Learned estimates of DFT results for materials that may not exist

Crystal, Symmetry, System, Method, Remark, Result
NbIrS₄ (2L), -, -, ML-r2SCAN+rVV10, this method failed a lab check, work of separation 0.346 J/m²
"amorphous SiO₂/HfO₂ with a mixed-oxide dipole layer (50% Be, 50% Nb, 10.9×10¹⁴ cations/cm²)", -, -, ML-DFT (r2SCAN), a learned potential made the glass; this method failed a lab check; the HfO2 is largely crystalline, threshold shift -0.029 V
amorphous Co73Zr13Fe14, -, -, ML-DFT (r2SCAN), a learned potential made the glass; the modulus is about 15% above a fully relaxed glass's, Young's modulus 144 GPa
AlSi₂O₅, "Cmcm, #63", -, ML-DFT (r2SCAN), -, estimated band gap 1.55 eV
(201) Al₂SbO₅F surface, "Pnma, #62", from the bulk band edges, ML-r2SCAN+U, -, ionization potential 8.42 eV
Na2BiAsS4, P1, -, ML-DFT (r2SCAN), -, electronic permittivity by r2SCAN 6.84
Ba3Hf on amorphous ZrO2 with 4.5 O/nm² between them, -, -, ML-DFT (r2SCAN), a learned potential made the glass, unrelaxed work of separation 3.31 J/m²
amorphous Al49Ta31Sb20 oxide, -, -, ML-hybrid DFT (HSE06), a learned potential made the glass, estimated gap with tail states 4.69 eV
GaPa4Te4Se4, F-43m, (110) surface, ML-r2SCAN+rVV10, -, surface energy 0.62 J/m²
(001) LiSb₂AsS₂ surface, "I-4m2, #119", -, ML-DFT (r2SCAN), -, ionization potential 4.65 eV
Mn₂AuInS₄, "I-42m, #121", -, ML-DFT (r2SCAN), without LO-TO splitting, highest zone-center phonon frequency 322 cm⁻¹
amorphous Bi68Te32 oxide, -, -, ML-r2SCAN+rVV10, a learned potential made the glass, Young's modulus 41.1 GPa
film of rhombohedral ZrCl₂(0001) on rhombohedral Al₂O₃(0001), -, -, ML-r2SCAN+rVV10 with HSE06 band edges, -, valence offset (film less substrate) 2.54 eV
Al0.375Ga0.625Sb/InAs0.0625P0.9375 on GaSb(001), -, -, ML-HSE06+SOC, this method failed a lab check, electron barrier from the first layer into the second -0.81 eV
amorphous Sb55Se45, -, -, ML-r2SCAN+rVV10, a learned potential made the glass, density 5.54 g/cm³
S₄₃Se₃₅Ge₂₂ glass, -, -, ML-r2SCAN+D3, a learned potential made the glass, formation energy -0.13 eV/atom
beta-KBH₄, -, substitutional Dy impurity at the K site (DyK), ML-r2SCAN with HSE06 band edges, further charges may be stable; 4f levels left out, transition level above valence band (0/-1) 7.41 eV
"interface of SrₓPb₁₋ₓSnO₃ (x = 0.5) with CaZrO₃, coherently strained to (001)-oriented Y₀.₅Bi₀.₅Sc₀.₅Lu₀.₅O₃", -, -, an ML model of a dielectric-dependent hybrid+SOC, this method failed a lab check, hole barrier from the first layer into the second 0.90 eV
Sr₃TeO₆, "R-3, #148", -, ML-r2SCANh, -, static dielectric constant 9.1
(111) PrMgIn₃Sn₃ surface, "Cmm2, #35", -, ML-DFT (r2SCAN), -, surface energy 0.55 J/m²
monolayer WSe2 on ZrSiS, -, -, ML-r2SCAN+rVV10, -, unrelaxed work of separation 0.31 J/m²
MgZrN₂, "R-3m, #166", substitutional Ga impurity at the Zr site (GaZr), ML-r2SCAN with HSE06 band edges, further charges may be stable, transition level above valence band (0/-1) 0.08 eV
Lu4AlC3, P63/mmc, -, ML-r2SCAN+rVV10, -, shear modulus 74 GPa
Ga₂O₃-ZnO-GeO₂ glass (molar ratio 41.8:48.2:9.9), -, -, ML-r2SCAN+rVV10, a learned potential made the glass, formation energy -1.86 eV/atom
Zr2SN, C2/c, -, ML-DFT (r2SCAN), -, plasma frequency 4.00 eV
Ba₂Zr₃Se₈, "C2/m, #12", -, ML-hybrid DFT (HSE06), -, electronic permittivity 6.54
Cs2ZnNiMo3O12, P1, -, ML-r2SCAN+U, without LO-TO splitting, highest zone-center phonon frequency 959 cm⁻¹
trigonal SrZn₂As₂(0001) covered by body-centered tetragonal In(101), -, -, ML-r2SCAN+rVV10, this method failed a lab check, work of separation 0.82 J/m²
R-3m CdCN2(11-20) on R-3m RbLaSe2(0001), -, -, ML-r2SCAN+rVV10 with HSE06 band edges, -, valence offset (film less substrate) -1.27 eV
TaN, "P-62m, #189", -, "ML-r2SCAN, quasi-harmonic to first order", -, mean linear thermal expansion at 300 K by r2SCAN 4.0 10⁻⁶/K
SiH4Te, Amm2, -, ML-r2SCAN+rVV10, -, formation energy -0.02 eV per atom
(100) HoZnSi₃ surface, "I4mm, #107", -, ML-DFT (r2SCAN), -, adsorption energy of CO by r2SCAN -0.80 eV